Estimated by a model fitted to DFT

At the ML-HSE06 level, Mg on C's site next to Sc on Si's site in 4H-SiC (remark: shallow levels aren't counted) shows a transition level above valence band (+1/0) of 1.08 eV.
At the ML-predicted HSE06 level, Na on Cu's site next to W on Cu's site in cuprite Cu2O (remark: shallow levels aren't counted) shows a thermodynamic charge transition level (+1/0) from the valence band of 1.57 eV.